Q: What does ML-DD-RSH-CAM give for Cr on Ge's site in Ca2Ge (space group Pnma) (remark: further charges may be stable)?
A: The (0/+) level relative to the valence band maximum is 0.02 eV.

Task: estimate the ML-HSE result for W on Ta's site in LuTaO4 (space group C2/c) (remark: further charges may be stable).
Answer: (0/+) level relative to the valence band maximum 3.78 eV

Q: What does ML-HSE give for interstitial Cl in KZnCl3 (space group Pnma) (remark: further charges may be stable)?
A: The (0/+) level relative to the valence band maximum is 1.89 eV.

Q: What does ML-r2SCAN with HSE06 band edges give for a native Se interstitial (Se$_{i}$) in Ca$_5$SeTe$_4$ (space group C2/m) (remark: further charges may be stable)?
A: The (0/+) level relative to the valence band maximum is 0.07 eV.

Task: estimate the ML-r2SCAN+rVV10 with HSE06 band edges result for an In substitutional on Cd (In$_{Cd}$) in Cd$_2$ZnSe$_3$ (space group Cmc2$_1$) (remark: further charges may be stable).
Answer: (0/+) level relative to the valence band maximum 1.80 eV

Q: What does ML-DD-RSH-CAM give for an Al substitutional on Mg (Al$_{Mg}$) in MgZnSeS (space group P3m1) (remark: further charges may be stable)?
A: The (0/+) level relative to the valence band maximum is 3.75 eV.

Q: What does ML-HSE give for Sb on Sn's site in Ti2RhIrSn2 (space group Pm) (remark: further charges may be stable)?
A: The (0/+) level relative to the valence band maximum is 1.30 eV.

Q: What does ML-r2SCAN with HSE06 band edges give for a native In interstitial (In$_{i}$) in KInSb$_3$P (space group P2$_1$/m) (remark: further charges may be stable)?
A: The (0/+) level relative to the valence band maximum is 0.78 eV.

Task: estimate the ML-r2SCAN+rVV10 with HSE06 band edges result for Sb on Ge's site in Ga2SiGeS3 (space group Ibam) (remark: further charges may be stable).
Answer: (0/+) level relative to the valence band maximum 1.19 eV

Q: What does ML-DD-RSH-CAM give for a native Ca interstitial (Ca$_{i}$) in Ca$_3$GaB$_2$F$_{15}$ (space group R3c) (remark: further charges may be stable)?
A: The (0/+) level relative to the valence band maximum is 8.97 eV.

Task: estimate the ML-r2SCAN with HSE06 band edges result for Ge on Zn's site in ZnGeP2 (space group I-42d) (remark: further charges may be stable).
Answer: (0/+) level relative to the valence band maximum 1.39 eV

Q: What does ML-HSE give for a vacant Sb site (Va$_{Sb}$) in TaPdSb (space group F$\bar{4}$3m) (remark: further charges may be stable)?
A: The (0/+) level relative to the valence band maximum is 0.54 eV.

Q: What does ML-r2SCAN+rVV10 with HSE06 band edges give for a Sb substitutional on Ge (Sb$_{Ge}$) in GeTe (space group R3m) (remark: further charges may be stable)?
A: The (0/+) level relative to the valence band maximum is 0.64 eV.

Q: What does ML-DD-RSH-CAM give for a vacant O site (Va$_{O}$) in Ca$_2$V$_2$O$_7$ (space group C2/m) (remark: further charges may be stable)?
A: The (0/+) level relative to the valence band maximum is 5.57 eV.

Q: What does ML-DD-RSH-CAM give for a vacant N site (Vac_{N}) in C8H6AgN3 (space group #2) (remark: further charges may be stable)?
A: The (0/+) level relative to the valence band maximum is 1.62 eV.

Q: What does ML-HSE give for a Fe substitutional on Zn (Fe$_{Zn}$) in CdZn$_4$O$_5$ (space group I$\bar{4}$m2) (remark: further charges may be stable)?
A: The (0/+) level relative to the valence band maximum is 1.56 eV.

Q: What does ML-HSE give for C on Au's site in Au4C3 (space group R-3m) (remark: further charges may be stable)?
A: The (0/+) level relative to the valence band maximum is 0.66 eV.

Q: What does ML-HSE give for a native Sr interstitial (Sr$_{i}$) in Sr$_5$Nb$_4$O$_{15}$ (space group P$\bar{3}$m1) (remark: further charges may be stable)?
A: The (0/+) level relative to the valence band maximum is 4.15 eV.

Task: estimate the ML-HSE result for a S substitutional on N (S$_{N}$) in wurtzite-derived Mg$_2$PN$_3$ (remark: further charges may be stable).
Answer: (0/+) level relative to the valence band maximum 3.74 eV

Task: estimate the ML-DD-RSH-CAM result for O vacancy in HfSc2Al2W2O14 (space group P3m1) (remark: further charges may be stable).
Answer: (0/+) level relative to the valence band maximum 4.94 eV

Task: estimate the ML-HSE result for a Si substitutional on N (Si$_{N}$) in Sr$_2$VN$_3$ (space group C2/c) (remark: further charges may be stable).
Answer: (0/+) level relative to the valence band maximum 1.06 eV

Q: What does ML-HSE give for I on Se's site in BaAsSe3 (space group P21/c) (remark: further charges may be stable)?
A: The (0/+) level relative to the valence band maximum is 1.34 eV.

Task: estimate the ML-r2SCAN with HSE06 band edges result for a Mg substitutional on Cu (Mg$_{Cu}$) in SrCuScSe$_3$ (space group P2$_1$/m) (remark: further charges may be stable).
Answer: (0/+) level relative to the valence band maximum 1.26 eV

Q: What does ML-r2SCAN+rVV10 with HSE06 band edges give for antisite titanium on the potassium sublattice in triclinic K<sub>12</sub>RuS<sub>30</sub>Ti<sub>11</sub> (space group P1) (remark: further charges may be stable)?
A: The (0/+) level relative to the valence band maximum is 1.36 eV.

Q: What does ML-r2SCAN with HSE06 band edges give for a native O interstitial (O$_{i}$) in Sr$_{10}$Fe$_6$Rh$_4$O$_{25}$ (space group Cmmm) (remark: further charges may be stable)?
A: The (0/+) level relative to the valence band maximum is 0.45 eV.

Q: What does ML-HSE give for a F substitutional on O (F$_{O}$) in La$_3$YO$_6$ (space group R$\bar{3}$) (remark: further charges may be stable)?
A: The (0/+) level relative to the valence band maximum is 5.05 eV.

Q: What does ML-DD-RSH-CAM give for a Ge substitutional on Li (Ge$_{Li}$) in K$_2$LiAlH$_6$ (space group R$\bar{3}$m) (remark: further charges may be stable)?
A: The (0/+) level relative to the valence band maximum is 4.16 eV.

Task: estimate the ML-DD-RSH-CAM result for a Mg substitutional on Sn (Mg$_{Sn}$) in chalcopyrite ZnSnSb$_2$ (remark: further charges may be stable).
Answer: (0/+) level relative to the valence band maximum 0.01 eV

Task: estimate the ML-r2SCAN with HSE06 band edges result for a N substitutional on O (N$_{O}$) in InO (space group I4/mmm) (remark: further charges may be stable).
Answer: (0/+) level relative to the valence band maximum 0.14 eV

Task: estimate the ML-HSE result for a F substitutional on O (F$_{O}$) in Ba$_2$SiO$_4$ (space group Pnma) (remark: further charges may be stable).
Answer: (0/+) level relative to the valence band maximum 5.18 eV

Q: What does ML-DD-RSH-CAM give for H at an interstitial site (H$_{i}$) in SrWO$_4$ (space group I4$_1$/a) (remark: further charges may be stable)?
A: The (0/+) level relative to the valence band maximum is 5.31 eV.

Q: What does ML-DD-RSH-CAM give for a native Ag interstitial (Ag$_{i}$) in triclinic Ag$_2$Mo$_2$O$_7$ (remark: further charges may be stable)?
A: The (0/+) level relative to the valence band maximum is 3.29 eV.